Estimated by a model fitted to DFT

Compound, Symmetry, System, Theory, Migration barrier [eV]
fcc Rh, Fm3̄m, Pt–vacancy pair moving on the Rh sublattice, ML-predicted DFT-r2SCAN, 1.92
YF3, Pnma, "Ta migration by the interstitial mechanism, orthorhombic, charge +2", estimated DFT-HSE06, 1.72
anatase TiO₂, I4₁/amd, "Fe interstitial migration, neutral charge state", ML-estimated DFT-r2SCAN, 0.73
rhombohedral LaAlO₃, R3̄c, "N interstitial migration, 3+ charge state", ML-DFT-r2SCAN, 1
wurtzite ZnO, P6₃mc, "As interstitial migration, 1+ charge state", ML-DFT-r2SCAN, 0.86
zinc-blende GaAs, F4̄3m, "vanadium interstitial migration, neutral charge state", ML-predicted DFT-HSE06, 1.16
3C-SiC, F4̄3m, "Mg interstitial migration, 2+ charge state", ML-estimated DFT-r2SCAN, 2.42
α-quartz GeO₂, P3₁21, "Ga interstitial migration, 1- charge state", ML-DFT-HSE06, 1.14
diamond-cubic C, Fd3̄m, "F–vacancy pair moving on the C sublattice, 1+ charge state", ML-estimated DFT-r2SCAN, 6.1
zinc-blende InP, F4̄3m, "S interstitial migration, 2- charge state", ML-DFT-r2SCAN, 1.12
bixbyite Y₂O₃, Ia3̄, "Pd interstitial migration, 3+ charge state", surrogate DFT-r2SCAN, 1.61
ZrSiO4, I41/amd, "Pt migration by the interstitial mechanism, zircon-type, charge +2", estimated DFT-r2SCAN, 1.06